Throughout this document, values are a machine-learned model's estimates of what the named functional would produce, not calculations or measurements. Some random noise has been added.

In the case of interstitial Nb next to interstitial Ru in hexagonal La2O3 (P-3m1), the binding energy (positive if they attract) (between neutral defects) from estimated HSE06 hybrid DFT is 1.4 eV.
At the estimated HSE06 hybrid DFT level, the E_bind for neutral pair from neutral constituents (> 0 is attractive) for an interstitial tantalum atom adjacent to a cadmium-on-calcium substitution in fluorite calcium fluoride is 1.6 eV.
As for Bi on As's site next to F on As's site in zinc-blende AlAs (F-43m), the binding energy (neutral defects, positive means attraction) with estimated HSE06 hybrid DFT comes out at about 1.0 eV.
The binding energy (separated minus paired, all defects neutral) that estimated HSE06 hybrid DFT assigns to the nearest-neighbour configuration of Br substituting for Se and a single Hf adatom in monolayer WSe2 is 2.7 eV.
The estimated HSE06 hybrid DFT functional places the E_bind (neutral defects, isolated defects minus complex) for sulfur-site fluorine complexed with molybdenum-site silicon (F_{S}–Si_{Mo}) in molybdenite (MoS₂) (P6₃/mmc) at 1.45 eV.
With estimated HSE06 hybrid DFT, the association energy (energy released on pairing) for neutral defects for the (Ag_Sn–H_i) defect complex in rutile SnO2 (P42/mnm, #136) is 2.20 eV.
Density functional theory with estimated HSE06 hybrid DFT puts the pairing energy for neutral pair from neutral constituents (positive if bound) for a C–Au defect pair (C(P)–Au(i)) in zinc-blende InP at about 0.98 eV.
We report the estimated HSE06 hybrid DFT Eb for neutral pair from neutral constituents (> 0 is attractive) for the Mo-W pair (Mo_i–W_i) in anatase TiO2 as 0.5 eV.
The binding energy (positive if they attract) (between neutral defects) obtained with estimated HSE06 hybrid DFT for the (Si_O–Se_O) defect complex in ferroelectric orthorhombic hafnium oxide is 0.11 eV.
Within estimated HSE06 hybrid DFT, the binding energy (positive if they attract) (between neutral defects) for Ga on W's site next to interstitial W in 2H-WSe2 (P63/mmc) comes to about 4.1 eV.
This section concerns a substitutional vanadium impurity at the Sc site next to a substitutional Mg impurity at the Sc site in C-type Sc2O3, whose pairing energy (neutral pair from neutral constituents, energy cost of separating the pair) in estimated HSE06 hybrid DFT is 5.0 eV.
For the complex formed by a substitutional Au impurity at the Zn site and a substitutional H impurity at the Se site (AuZn–HSe) in zinc-blende ZnSe, we find the estimated HSE06 hybrid DFT binding energy (positive if they attract) (between neutral defects) to be about 1.8 eV.
[estimated HSE06 hybrid DFT] The binding energy (positive if they attract) (between neutral defects) for the W_i–Cr_Mo center in 2H-molybdenum disulfide is 0.8 eV.
The predicted binding energy (neutral pair relative to its separate neutral parts, positive if bound) for one Ca atom in place of a host Mo atom adjacent to an extra Fe atom on the monolayer in monolayer MoSe2, using estimated HSE06 hybrid DFT, is 2.1 eV.
For a Mg substitutional on La adjacent to an Y substitutional on La (MgLa–YLa) in rhombohedral LaAlO3, the binding energy (energy cost of separating the pair) for neutral pair from neutral constituents expected from estimated HSE06 hybrid DFT is about 0.1 eV.
With exchange and correlation described by estimated HSE06 hybrid DFT, the association energy (positive if bound) for neutral defects for the O–Ta complex (O<sub>i</sub>–Ta<sub>i</sub>) in Te1 Zn1 (F-43m, no. 216) is about 3.12 eV.
